At the ML-r2SCAN+U level, Ni2Hf3O8 (Pmn21, #31) shows an effective mass (holes) of 5.9 m0.

According to ML-HSE06 hybrid DFT, Mg9Ag6Cl16F8 (C2/m, #12) has a predicted bandgap of 4.14 eV.

At the ML model of the study of a defect (r2SCAN+rVV10, against HSE06's band edges) level, an interstitial Ga atom in Na2TaNbO4 (Pmma, #51) (remark: further charges may be stable) shows a formation energy of the defect with the Fermi level at mid-gap, under growth conditions that favour it of 5.87 eV.

At the ML-r2SCAN meta-GGA level, Ti2FeNiBi2 (C2/m, #12) (remark: without LO-TO splitting) shows a top zone-centre optical mode of 272 cm⁻¹.

According to ML-DFT (PBEsol), NiPtP2 (P21/m) has a bulk modulus of 181 GPa.

According to ML-r2SCAN meta-GGA, a dilute P impurity in fcc copper has a solution enthalpy referenced to the pure solute element of 0.19 eV.

At the ML-r2SCAN+rVV10 level, a-Se-Ag (14 at.% Ag, balance Se) (remark: a learned potential made the glass) shows a density (d) of 5.06 g/cc.

According to ML-r2SCAN+rVV10, the Co(0001)–LiYF4(101) interface (remark: this method failed a lab check) has a reversible work per unit area to separate the interface into two free surfaces of 0.48 J m-2.

At the ML-r2SCAN+rVV10 level, the (1-10) face of Sc2SeBr4 (P1, #1) shows a surface energy of 0.24 J m-2.

At the ML-r2SCAN meta-GGA level, amorphous germanium strontium oxide (Sr/(Ge+Sr) = 0.45) (remark: a learned potential made the glass) shows a total dielectric constant (electronic + ionic) of 10.4.

At the ML-r2SCAN meta-GGA level, the (101) surface of Er(TeO3)Cl (Pnma) (from the bulk band edges) (remark: 4f levels left out) shows an IP of 7.75 eV.

At the ML-r2SCAN meta-GGA level, the neutral C vacancy in Yb2C3 (I-43d, #220) (carbon chemical potential at its upper limit) shows a defect formation energy of 1.01 eV.

According to ML-r2SCAN+rVV10, KYScCd2InCl12 (P312, #149) has a predicted bandgap of 3.28 eV.

At the ML-HSE06 hybrid DFT level, a-Si-S-Ge (38 at.% S and 15 at.% Ge, balance Si) (remark: a learned potential made the glass) shows a predicted electronic gap not counting tail states of 2.15 eV.

At the ML-HSE06 hybrid DFT level, taaffeite (Mg3BeAl8O16) shows a predicted bandgap of 7.34 eV.

According to ML-r2SCAN+rVV10, amorphous tungsten barium oxide (Ba/(W+Ba) = 0.43) (remark: a learned potential made the glass) has an energy of formation ΔEf of -2.73 eV atom⁻¹.